Task: estimate the ML-r²SCAN+U result for CaMnWF10 (space group P-1).
Answer: hydrostatic bulk modulus 17 GPa

Q: What does ML-DFT-HSE06 give for O11 Ta4 Zn1 (space group #155)?
A: The estimated minimum vertical band gap in the presence of SOC is 4.9 eV.

Task: estimate the ML-DFT-r2SCAN result for Ce4 Ge1 Rh8 Zr3 (space group #121).
Answer: speed of sound (longitudinal) 4.2 km s⁻¹

Task: estimate the ML-r²SCAN+rVV10 result for La2CoSb3 (space group P63/mmc).
Answer: largest atom-resolved magnetic moment 1.6 Bohr magnetons